Surrogate-model predictions

- Pnnm FeAs2(001) on P-3m1 Mg3Nb6O11(0001): surrogate r2SCAN+rVV10 work of separation 1.44 J/m²
- TaO2(110)/V3B4(112): surrogate r2SCAN+rVV10 work of separation 2.13 J/m²
- Fm-3m ScS(100) on Pm-3m CoAl(110): surrogate r2SCAN+rVV10 work of separation 1.85 J/m²
- HfRu(111)/InSe(0001) [P-6m2]: surrogate r2SCAN+rVV10 (remark: this method failed a lab check: work of separation) work of separation 1.84 J/m²
- Ca4As2O(001)/NaBr(100): surrogate r2SCAN+rVV10 work of separation 0.35 J/m²
- NiS(11-20)/Au(110): surrogate r2SCAN+rVV10 work of separation 1.44 J/m²
- In(101)/In2O3(11−20) (corundum structure) interface: surrogate r2SCAN+rVV10 (remark: this method failed a lab check: a work of adhesion's change between two substrates) work of separation 1.04 J/m²
- Fe2B(001)/NdSb(100): surrogate r2SCAN+rVV10 work of separation 2.47 J/m²
- LiBr(100)/Rh2O3(100): surrogate r2SCAN+rVV10 work of separation 1.59 J/m²
- Ti5Si4(001)/CoF2(110): surrogate r2SCAN+rVV10 (remark: this method failed a lab check: work of separation) work of separation 1.98 J/m²
- Pbcn V2C(010) on P63/mmc Hf(10-10): surrogate r2SCAN+rVV10 work of separation 4.88 J/m²
- Pb(100)/FeP2(101): surrogate r2SCAN+rVV10 (remark: this method failed a lab check: work of separation) work of separation 1.32 J/m²
- Ni2B(101)/MnPd(001): surrogate r2SCAN+rVV10 work of separation 3.93 J/m²
- hexagonal Co(0001)/BaBr2(101): surrogate r2SCAN+rVV10 (remark: this method failed a lab check: work of separation) work of separation 0.51 J/m²
- Nb3Pt(100)/β-W(100): surrogate r2SCAN+rVV10 work of separation 6.75 J/m²
- P213 RhSi(110) on I41/amd HfSiO4(100): surrogate r2SCAN+rVV10 (remark: this method failed a lab check: work of separation) work of separation 0.81 J/m²